Learned estimates of DFT results:

ML-r²SCAN run on Ni alloyed with Cr (T = 700 K) finished: Gibbs free energy of grain boundary segregation = -0.2 eV